crystal	space group	system	functional	energy to exchange two nearby atoms [eV]
Ba3InP	C2/m	Ba and P on each other's sites, charge: 0	ML-r2SCAN+rVV10	3.48